1. amorphous Si89Mg7Ti4 oxide: ML-HSE (remark: a learned potential made the glass) predicted gap with tail states 4.91 eV
2. two-layer MgIn2Se4: ML-r²SCAN+rVV10 (remark: this method failed a lab check) work of separation 0.256 J/m²
3. SrNa2S2 (10-10) surface in P-3m1: ML-r²SCAN surface energy 0.62 J/m²
4. BaAgAuSnSe4 in C2: ML-r²SCAN+rVV10 hole mass 0.41 m_e
5. RbLuSiO4 (001) surface in Pnma: ML-r²SCAN surface energy 0.85 J/m²
6. rock-salt KI(110) grown on orthorhombic KCuO2(010): ML-r²SCAN+rVV10 (remark: this method failed a lab check) work of separation 0.23 J/m²
7. C9H13Cl2P3O in P-1: ML-HSE predicted band gap 4.69 eV
8. Zn(10-10) contact to 1L-HfS2: ML-r²SCAN+rVV10 unrelaxed work of separation 0.43 J/m²
9. Sc2Cu5Bi3 in C2/m: ML-r²SCAN+rVV10 formation energy -0.21 eV per atom
10. Sr2LaHgRh3 in R-3m: ML-r²SCAN shear modulus 24.5 GPa
11. Np4Ge9W3N24 in Cm: ML-r²SCAN shear modulus 69 GPa
12. indium tin tantalum gallium oxide glass (Sn/(In+Sn+Ta+Ga) = 0.29, Ta/(In+Sn+Ta+Ga) = 0.24, Ga/(In+Sn+Ta+Ga) = 0.12): ML-r²SCAN+rVV10 (remark: a learned potential made the glass) Young's modulus 112 GPa